Output of a DFT surrogate for possibly hypothetical materials (not calculations):

Calculations on KCa(SH2)3(110) (space group P2_1/c, No. 14) (from the bulk band edges) with ML-HSE06 hybrid DFT yield an E_vac − E_VBM of 5.84 eV.
Calculations on amorphous 67.5ZrO2-32.5Nb2O5 (mol%) with ML-r2SCAN meta-GGA (remark: a learned potential made the glass) yield a total dielectric constant (electronic + ionic) of 23.4.
Calculations on Ba3Bi2O5Te (space group P4/mmm, No. 123) with ML-r2SCAN meta-GGA yield a high-frequency dielectric constant ε_∞ (r2SCAN) of 7.56.
With ML-r2SCAN meta-GGA, we obtain for the (110) surface of VTi2N3 (space group P4/nmm) an electron work function of 3.01 eV.
With ML-r²SCAN with hybrid band edges, we obtain for a-Ti0.9Tb0.1O1.95 deposited on 1L-WS2 (remark: a learned potential made the glass; this method failed a lab check; 4f levels left out) a conduction band discontinuity ΔE_c (positive if higher in the insulator) of 0.19 eV.
With ML-r²SCAN+rVV10, we obtain for Ta2Nb2Mo16RuC3 (space group P-6m2) a plasma frequency ω_p of 4.13 eV.
With an ML model of a dielectric-dependent hybrid+SOC, we obtain for the SrSnO3/NaNbO3 heterojunction, strained to PbTiO3 (001) (remark: this method failed a lab check) a valence band discontinuity ΔE_v (positive if higher in the first layer) of -0.60 eV.
With ML-r2SCAN meta-GGA, we obtain for Y2Rh2In(310) (space group P4/mbm, No. 127) an electron work function of 3.58 eV.
Calculations on the HgZnSe (12.5% Hg)/Al0.875Ga0.125As0.375Sb0.625 heterojunction, strained to AlSb (001) with ML-HSE06+SOC (remark: this method failed a lab check) yield a conduction band discontinuity ΔE_c (positive if higher in the second layer) of 0.83 eV.
With ML-r2SCAN meta-GGA, we obtain for Ta60Al19B21 metallic glass (remark: a learned potential made the glass; the modulus is about 15% above a fully relaxed glass's) a Young's modulus E of 196 GPa.
Calculations on amorphous In7S4Ag73Se16 with ML-r²SCAN with HSE06's shift (remark: a learned potential made the glass; this method failed a lab check) yield an estimated Tauc-plot optical bandgap of 1.49 eV.
With ML-r²SCAN+rVV10, we obtain for Bi3SeBr7 (space group P-6, No. 174) an estimated E_g of 2.45 eV.
With ML-HSE06 hybrid DFT, we obtain for ErPO4 (erbium phosphate) (space group C2/c, No. 15) (remark: 4f levels left out) an estimated E_g of 7.71 eV.
Calculations on Ba3Rh2In3 (space group C2/m, No. 12) with ML-r2SCAN meta-GGA yield a bulk modulus of 35.8 GPa.
Calculations on a-Si0.86Zr0.14O1.31N0.46 with ML-r2SCAN meta-GGA (remark: a learned potential made the glass) yield an estimated electronic band gap taking tail states into account of 2.82 eV.
Calculations on NiLi2GeP4 (space group I-4, No. 82) with ML-r²SCAN+rVV10 yield a formation energy from the elements of -0.37 eV atom⁻¹.